## MgWIr2 (space group P4/mmm)
ML-DFT (r2SCAN) results
650 nm reflectance: 57.8 %

## Ni3Mg (space group Cmmm, No. 65)
ML-DFT (r2SCAN) results
650 nm reflectance: 65.3 %